| formula | theory | remark | work of separation with slabs frozen at the interface geometry [J/m²] |
|---|---|---|---|
| interface between Ru<sub>3</sub>Al and amorphous ZrO<sub>2</sub>, interfacial oxygen 7 nm⁻² | ML-DFT (r2SCAN) | a learned potential made the glass | 2.94 |
| interface between Ru<sub>3</sub>Tc and amorphous HfSiO<sub>4</sub> | ML-DFT (r2SCAN) | a learned potential made the glass | 1.20 |
| interface between PtSc and amorphous SiO<sub>2</sub> | ML-DFT (r2SCAN) | a learned potential made the glass | 1.96 |
| interface between crystalline WVC<sub>2</sub> and amorphous HfO<sub>2</sub> | ML-DFT (r2SCAN) | a learned potential made the glass | 1.39 |
| interface between largely disordered CaTi and amorphous Al<sub>2</sub>O<sub>3</sub> | ML-DFT (r2SCAN) | a learned potential made the glass | 3.89 |
| interface between AlCu and amorphous HfO<sub>2</sub> | ML-DFT (r2SCAN) | a learned potential made the glass | 1.90 |
| Ru3Hf on amorphous Al2O3 with 7 O/nm² between them | ML-DFT (r2SCAN) | a learned potential made the glass | 2.79 |
| crystalline YN on amorphous ZrO2 with 7 O/nm² between them | ML-DFT (r2SCAN) | a learned potential made the glass | 3.56 |
| interface between crystalline AlHf and amorphous ZrO<sub>2</sub>, interfacial oxygen 4.5 nm⁻² | ML-DFT (r2SCAN) | a learned potential made the glass | 3.55 |
| interface between largely disordered OsSr and amorphous HfO<sub>2</sub>, interfacial oxygen 4.5 nm⁻² | ML-DFT (r2SCAN) | a learned potential made the glass | 3.00 |
| interface between Al<sub>3</sub>Zr and amorphous HfO<sub>2</sub> | ML-DFT (r2SCAN) | a learned potential made the glass | 1.98 |
| interface between crystalline Mo<sub>3</sub>ZrN<sub>4</sub> and amorphous SiO<sub>2</sub> | ML-DFT (r2SCAN) | a learned potential made the glass | 1.07 |